formula & symmetry & system & theory & remark & result \\
\hline
amorphous C2H3 (density 1.783 g/cm³) & - & - & ML-r2SCAN+rVV10 & a learned potential made the glass & E 95 GPa \\
Y3Sb8Zn & R3m & - & ML-r2SCAN & - & ωp 3.58 eV \\
In4Co12Si3Ge5 & Immm & - & ML-r2SCAN & - & bulk modulus K 158 GPa \\
amorphous Mg44Al44Fe12 oxynitride with 11% N & - & - & ML-r2SCAN+rVV10 & a learned potential made the glass & E 135 GPa \\
CoFe2N3 & Imm2 & (010)-oriented surface & ML-r2SCAN & - & surface energy per unit area 1.46 J m-2 \\
La2OCl3 & C2/m & (O_Cl + Cl_O) defect complex, charge: 0 & ML-r2SCAN & - & energy required to interchange two atoms on nearby lattice sites 1.84 eV \\
Cu3(TeO3)2Cl2 & C2/m & - & ML-r2SCAN+rVV10 & - & CBM effective mass 3.4 mₑ \\
MgAl2Te4 & I-4 & - & ML-r2SCAN+rVV10 & - & direction-averaged phonon thermal conductivity of the isotopically pure crystal at room temperature from the Boltzmann transport equation with r2SCAN 5.1 W/mK \\
ZnInGaSe4 & Amm2 & - & ML-QSGW & - & estimated band-gap energy 2.86 eV \\
RbNaMg2AlInTe6 & P2_1/m & - & ML-r2SCAN+rVV10 & - & effective mass (holes) 1.08 mₑ \\
Sr4La3AgSe7F4 & P4/nmm & - & ML-r2SCAN & - & formation energy per atom -2.82 eV per atom \\
Bi2MoTe2 & R-3m & - & ML-PBEsol + spin-orbit coupling & - & electrical resistivity at 300 K 65 uOhm cm \\
amorphous ScZrNbOx (Sc:Zr:Nb = 54:38:8) & - & - & ML-r2SCAN+rVV10 & a learned potential made the glass & E 136 GPa \\
amorphous Nb–As–Se (39 at.% Nb, 9 at.% As and 52 at.% Se) & - & - & ML-r2SCAN+rVV10 & a learned potential made the glass & E 55 GPa \\
fluoralforsite (barium fluoride phosphate) & - & Ba_{i} migration, ion charge: 2, path: the easiest & ML-HSE06 on a learned potential's paths & - & barrier height for migration 1.15 eV \\
Hf3OC4 & P4/mmm & - & ML-r2SCAN & - & shear modulus 144 GPa \\